Calculated results with some random noise added

approximate HSE06 run on α-Al2O3 (R-3c), La on Al's site next to a vacancy of Al (remark: La_Al–v_Al(+2) can rearrange into a lower defect; the host may rearrange around La_Al–v_Al(+2); La_Al–v_Al can rearrange into a lower defect; the host may rearrange around v_Al(+1); v_Al can rearrange into a lower defect) finished: binding energy (positive if they attract) (La_Al(+1) + v_Al(+1) → La_Al–v_Al(+2)) = 1.34 eV
approximate HSE06 run on polar orthorhombic hafnium oxide (#29), C on the O site adjacent to Y on the Hf site finished: binding energy (positive if they attract) (Fermi level at mid-gap) = 0.79 eV